Estimates from a network trained on simulations for materials that may not exist.

ML-r²SCAN+rVV10 gives monolayer WSi2N4 on TaC(100) an energy per unit area to separate the interface into unrelaxed slabs of 0.4 J/m².

ML-hybrid DFT (HSE06) gives F5 Tl1 Zr1 (P21/c) an estimated electronic band gap of 5.9 eV.

ML-r²SCAN+rVV10 predicts that P4/nmm SrHCl(001) on top of I4/mmm K2MgH4(001) (remark: this method failed a lab check) has a work of separation per unit area of 0.2 J/m².

ML-DFT (r2SCAN) predicts that Pb3Tc on amorphous ZrO2 with 4.5 O/nm² between them (remark: a learned potential made the glass) has a work per unit area to separate the interface without relaxation of 1.9 J/m².

ML-r²SCAN+rVV10 predicts that P63/mmc MoSe2(0001) on top of F-43m InP(111)A, fit 3 (remark: this method failed a lab check) has a work of separation per unit area of 0.4 J/m².

ML-r²SCAN+rVV10 with HSE06 band edges gives P-43m Cu3VSe4(110) with a R-3 CaPtF6(11-20) overlayer a VBM of CaPtF6 relative to Cu3VSe4 of -3.3 eV.

ML-r²SCAN+rVV10 predicts that Cs2 Pt1 Se12 (P213) (remark: without LO-TO splitting) has a highest Γ-point phonon frequency of 265 1/cm.

ML-r²SCAN+rVV10 with HSE06 band edges gives Pm-3m FeNi3(100) on a R-3m Sb2Te3(0001) substrate (remark: this method failed a lab check) a Φ_Bn of -0.2 eV.

ML-hybrid DFT (HSE06) predicts that Cu1 K1 Se3 U1 (Cmcm) has an ion-clamped dielectric constant of 5.9.

ML-r²SCAN+rVV10 gives Mn6 Se6 Ta2 Te9 Zr1 (P-4m2) (remark: without LO-TO splitting) a highest Γ-point phonon frequency of 281 1/cm.

ML-r²SCAN+rVV10 predicts that P-3m1 Sc2C(0001) on top of P63/mcm Ti5Si3(0001) (remark: this method failed a lab check) has a work of separation per unit area of 2.8 J/m².

ML-r²SCAN+rVV10 gives a-Hf–Al–O–N (27.4 at.% Hf, 9.1 at.% Al, 53.3 at.% O and 10.2 at.% N) (remark: a learned potential made the glass) a modulus of elasticity of 160 GPa.

ML-HSE06 with spin–orbit coupling gives In0.4375Al0.5Ga0.0625As/In0.125Al0.4375Ga0.4375P on GaAs(001) (remark: this method failed a lab check) a CBM of In0.125Al0.4375Ga0.4375P relative to In0.4375Al0.5Ga0.0625As of -0.1 eV.

ML-DFT (r2SCAN) gives a-Nb14.2Si9.3Sn7.4O69 (remark: a learned potential made the glass) a low-frequency dielectric constant of 12.

ML-HSE06 with spin–orbit coupling gives the In0.625Al0.375As0.375P0.625/AlSb heterojunction, pseudomorphic on GaSb(001) (remark: this method failed a lab check) a CBM of AlSb relative to In0.625Al0.375As0.375P0.625 of 0.7 eV.

ML-r²SCAN+rVV10 with HSE06 band edges gives monolayer antimonene on Pb(100) (remark: this method failed a lab check) a Φ_Bn of 0.7 eV.

ML-r²SCAN+rVV10 with HSE06 band edges predicts that Pnma Co2Si(100) on a P-3m1 Mg3Sb2(10-11) substrate (remark: this method failed a lab check) has a Φ_Bn of 0.1 eV.

an ML model of a dielectric-dependent hybrid with spin–orbit coupling gives the β-(In0.25Ga0.75)2O3/β-(Al0.625Ga0.375)2O3 heterojunction, pseudomorphic on β-Al0.5Ga1.5O3(001) (remark: this method failed a lab check) a VBM of β-In0.5Ga1.5O3 relative to β-Al1.25Ga0.75O3 of 0.4 eV.

an ML model of a learned potential predicts that a-GeSiSe (atomic ratio Ge:Si:Se = 46:24:30) has a ρ_mass of 4.3 g/cc.

ML-HSE06 on a learned potential's paths gives Ag migration by the vacancy mechanism in Ag3(NO3)2(N3) (Cmc21) (charge: 1, path: the easiest) a migration barrier E_m of 0.3 eV.

ML-DFT (r2SCAN) gives In7 O12 Sc1 (R3) a heat of formation of -2.1 eV per atom.

ML-r²SCAN+rVV10 predicts that C18H17Y3S2 (P21) has a heat of formation of -0.3 eV per atom.

ML-r²SCAN+rVV10 gives a-La20.7P13.8O65.5 (remark: a learned potential made the glass) a ΔE_form of -3.3 eV per atom.

ML-DFT (r2SCAN) predicts that Pr3 Si9 Th4 Zn3 (P2/m) has a K_0 of 94 GPa.